Machine-learning estimates, not calculations

Compound & Functional & Remark & Result \\
\hline
Ce(001) on Li3PO4(110) (lithiophosphate structure) & ML-estimated r2SCAN+rVV10 & this method failed a lab check: a work of adhesion's change between two substrates & interfacial cleavage energy 0.71 J m⁻² \\
Co2Si(001) (Pnma) on Si2N2O(110) (Cmc21) & ML-estimated r2SCAN+rVV10 & this method failed a lab check: work of separation & work of separation (WoS) 1.99 J m⁻² \\
Cs2HgO2(110) (I4/mmm) on SrSe(100) (Fm-3m) & ML-estimated r2SCAN+rVV10 & - & work of separation (WoS) 0.53 J m⁻² \\
Ta2B(211) (I4/mcm) on Os(0001) (P63/mmc) & ML-estimated r2SCAN+rVV10 & - & work of separation (WoS) 5.93 J m⁻² \\
Tl(0001) on a corundum-structured Ga2O3(0001) substrate & ML-estimated r2SCAN+rVV10 & this method failed a lab check: a work of adhesion's change between two substrates & interfacial cleavage energy 0.84 J m⁻² \\
ErAs(100) (Fm-3m) on Bi2MoO6(110) (Pca21) & ML-estimated r2SCAN+rVV10 & this method failed a lab check: work of separation & work of separation (WoS) 1.07 J m⁻² \\
Fm-3m DyH2(111) on I4/mcm CuAl2(110) & ML-estimated r2SCAN+rVV10 & - & work of separation (WoS) 1.85 J m⁻² \\
Nb3Al2C(100) (P4132) on HfSiS(001) (P4/nmm) & ML-estimated r2SCAN+rVV10 & - & work of separation (WoS) 1.65 J m⁻² \\
CrO2(101) (P42/mnm) on SrHg(110) (Pm-3m) & ML-estimated r2SCAN+rVV10 & - & work of separation (WoS) 2.46 J m⁻² \\
Pnma LaYO3(100) on P-3m1 La2O2S(0001) & ML-estimated r2SCAN+rVV10 & - & work of separation (WoS) 1.56 J m⁻² \\
SrGa4(112) (I4/mmm) on RuTe2(100) (Pa-3) & ML-estimated r2SCAN+rVV10 & this method failed a lab check: work of separation & work of separation (WoS) 1.44 J m⁻² \\
TiAl(110) (P4/mmm) on ZrO2(111) (P21/c) & ML-estimated r2SCAN+rVV10 & this method failed a lab check: work of separation & work of separation (WoS) 1.64 J m⁻² \\